CaSnO3–K0.5Ag0.5NbO3 heterointerface on a (001) KTa0.5Sb0.5O3 substrate; an ML model of a dielectric-dependent hybrid+SOC (remark: this method failed a lab check); electron barrier from CaSnO3 into K0.5Ag0.5NbO3: -1.1 eV
β-AlGaO3–β-(Al0.75In0.25)2O3 heterointerface on a (−201) β-Al0.75Ga1.25O3 substrate; an ML model of a dielectric-dependent hybrid+SOC (remark: this method failed a lab check); electron barrier from β-AlGaO3 into β-Al1.5In0.5O3: 0.1 eV
β-InScO3–β-Al1.5In0.25Ga0.25O3 heterointerface on a (010) β-Al0.25Ga1.75O3 substrate; an ML model of a dielectric-dependent hybrid+SOC (remark: this method failed a lab check); electron barrier from β-InScO3 into β-Al1.5In0.25Ga0.25O3: 0.8 eV
Ba0.5Sr0.5TiO3–KTaO3 heterointerface on a (001) Sr0.5Pb0.5Hf0.5Sn0.5O3 substrate; an ML model of a dielectric-dependent hybrid+SOC (remark: this method failed a lab check); electron barrier from Ba0.5Sr0.5TiO3 into KTaO3: 0.1 eV
β-Al0.75In0.5Ga0.75O3–β-(Al0.25Ga0.75)2O3 heterointerface on a (010) β-Al0.25In0.25Ga1.5O3 substrate; an ML model of a dielectric-dependent hybrid+SOC (remark: this method failed a lab check); electron barrier from β-Al0.75In0.5Ga0.75O3 into β-Al0.5Ga1.5O3: 0.4 eV
β-Al0.75In0.5Ga0.75O3/β-Al0.25In0.5Ga1.25O3 on β-Al0.5In0.5GaO3(−201); an ML model of a dielectric-dependent hybrid+SOC (remark: this method failed a lab check); electron barrier from β-Al0.75In0.5Ga0.75O3 into β-Al0.25In0.5Ga1.25O3: -0.2 eV
Ba0.5Ca0.5Sn0.5Ti0.5O3/NaSbO3 on SrTiO3(001); an ML model of a dielectric-dependent hybrid+SOC (remark: this method failed a lab check); electron barrier from Ba0.5Ca0.5Sn0.5Ti0.5O3 into NaSbO3: -2.4 eV
β-Al0.25In0.25Ga1.5O3–β-(In0.25Ga0.75)2O3 heterointerface on a (001) β-Ga2O3 substrate; an ML model of a dielectric-dependent hybrid+SOC (remark: this method failed a lab check); electron barrier from β-Al0.25In0.25Ga1.5O3 into β-In0.5Ga1.5O3: -0.4 eV
LiSbO3–KTa0.5Nb0.5O3 heterointerface on a (001) KNb0.25Sb0.75O3 substrate; an ML model of a dielectric-dependent hybrid+SOC (remark: this method failed a lab check); electron barrier from LiSbO3 into KTa0.5Nb0.5O3: 0.2 eV
YInO3–BaZr0.5Ti0.5O3 heterointerface on a (001) SrHfO3 substrate; an ML model of a dielectric-dependent hybrid+SOC (remark: this method failed a lab check); electron barrier from YInO3 into BaZr0.5Ti0.5O3: -0.7 eV
β-Al0.25In0.5Ga1.25O3–β-Al1.25In0.5Ga0.25O3 heterointerface on a (001) β-Al0.5In0.25Ga1.25O3 substrate; an ML model of a dielectric-dependent hybrid+SOC (remark: this method failed a lab check); electron barrier from β-Al0.25In0.5Ga1.25O3 into β-Al1.25In0.5Ga0.25O3: 0.6 eV
YGa0.25Lu0.75O3/PbSnO3 on SrTiO3(001); an ML model of a dielectric-dependent hybrid+SOC (remark: this method failed a lab check); electron barrier from YGa0.25Lu0.75O3 into PbSnO3: -2.8 eV